Rough figures, taken from calculations and perturbed at random.

The binding energy (positive if bound) for neutral defects obtained with approximate HSE06 for Sr on Zr's site next to Ti on Zr's site in monoclinic ZrO2 (P21/c) (remark: the host may rearrange around Sr_Zr–Ti_Zr(0); the host may rearrange around Sr_Zr(0)) is 1.2 eV.
For F on O's site next to a vacancy of O in rutile SnO2 (P42/mnm), the approximate HSE06 binding energy (positive if bound) for neutral defects is about -0.09 eV.
Using approximate HSE06, we find that the binding energy (positive if bound) for neutral defects for the complex formed by substitutional O on the P site and substitutional N on the P site in ZB indium phosphide is about -0.02 eV.
For reference, the approximate HSE06 binding energy (positive if bound) for neutral defects for Ge on Si's site next to interstitial O in diamond cubic Si (Fd-3m) is 0.0 eV.
With approximate HSE06, the binding energy (positive if bound) for neutral defects for S on C's site next to Sn on C's site in C (Fd-3m) (remark: S_C–Sn_C(0) has rearranged away from the named sites; the host may rearrange around S_C–Sn_C(0); S_C–Sn_C(0) may not be converged) is about 0.3 eV.
Within the approximate HSE06 approximation, the binding energy (positive if bound) for neutral defects for the complex formed by substitutional La on the Hf site and substitutional La on the Hf site in ferroelectric orthorhombic hafnia takes the value about 0.19 eV.
Evaluating the binding energy (positive if bound) for neutral defects for the complex formed by Zn on the Ga site and substitutional Sn on the In site in InGaZnO4 (IGZO) (P2/m, #10, ordered alloy) with approximate HSE06 gives about 2.79 eV.
The approximate HSE06 prediction for the binding energy (positive if bound) for neutral defects of the complex formed by Sb on a lattice site and B on a lattice site in diamond-cubic germanium is 1.5 eV.
Note that the approximate HSE06 binding energy (positive if bound) for neutral defects for the complex formed by F in an interstitial position and substitutional P on the N site in hexagonal gallium nitride (remark: F_i can rearrange into a lower defect) is about 0.7 eV.
Within approximate HSE06, the binding energy (positive if bound) for neutral defects for Si on In's site next to a vacancy of P in zinc-blende InP (F-43m) comes to about 0.53 eV.
Method: approximate HSE06; property: binding energy (positive if bound) for neutral defects; structure: the complex formed by substitutional Si on the Ga site and substitutional Mg on the Ga site in ZB gallium arsenide; value: about 1.55 eV.
If you need the binding energy (positive if bound) for neutral defects for the complex formed by substitutional Sr on the Hf site and substitutional Sn on the Hf site in m-hafnia (remark: the host may rearrange around Sn_Hf–Sr_Hf(0); the host may rearrange around Sr_Hf(0)), approximate HSE06 gives about 0.33 eV.
